Rough figures, taken from calculations and perturbed at random.

If you need the work of separation for Pnnm PtGe2(010) on R-3m CuFeO2(01-12) (remark: this method failed a lab check: work of separation), approximate r2SCAN+rVV10 gives about 1.5 J/m2.
Within approximate r2SCAN+rVV10, the work of separation for Bi4Se3(0001)/titanium dioxide (101) (I4_1/amd) (remark: this method failed a lab check: work of separation) comes to 0.40 J/m2.
In this work, the work of separation for tetragonal lead titanate (100)/cuprous oxide (110) at the approximate r2SCAN+rVV10 level is about 2.25 J/m2.
The work of separation for tantalum(100)/trinickel diselenide (10-11), according to approximate r2SCAN+rVV10, is 3.80 J/m2.
In this work, the work of separation for aluminum(001) in contact with rock salt-type sodium fluoride (110) (remark: this method failed a lab check: a work of adhesion's change between two substrates) at the approximate r2SCAN+rVV10 level is about 0.7 J/m2.
If approximate r2SCAN+rVV10 is used for niobium diselenide (0001)/SiC2N4(111) (remark: this method failed a lab check: work of separation), the resulting work of separation is 0.6 J/m2.
For Ni2In3(10-10)/niobium diselenide (0001), the work of separation at the approximate r2SCAN+rVV10 level of theory is about 1.0 J/m2.
We report the approximate r2SCAN+rVV10 work of separation for zirconium dihydride (101)/Ga7Te10(01-12) (remark: this method failed a lab check: work of separation) as 1.09 J/m2.
Approximate r2SCAN+rVV10 puts the work of separation for Si2CN4(100)/strontium selenide (100) at 1.18 J/m2.
